Estimated by a model fitted to DFT

When the N interstitial in the +3 charge state in SiC (P63mc) (4H) is calculated with ML-r2SCAN, the diffusion barrier is 2.21 eV.
We ran ML-estimated r2SCAN on the interstitial Se atom with charge -2 in ZrO2 (monoclinic) and found that its long-range migration barrier is 2.1 eV.
We ran surrogate HSE06 on Sb migration by the interstitial mechanism in TiO2 (P42/mnm) (rutile, charge +3) and found that its migration barrier is 1.47 eV.
When C migration by the vacancy mechanism in ZnSe (F-43m) (zinc-blende, on Se's site, paired with a vacancy of Se, charge 0) is calculated with ML-predicted r2SCAN, the migration barrier is 1.96 eV.